ML-DFT (r2SCAN) gives a (-221) slab of Eu5Po4 (P-1) an E_vac − EF of 2.7 eV.
ML-DFT (r2SCAN) gives Hg4O9S2Zn2 (R3) (remark: without LO-TO splitting) a highest-frequency Γ mode without LO–TO splitting of 1116 cm⁻¹.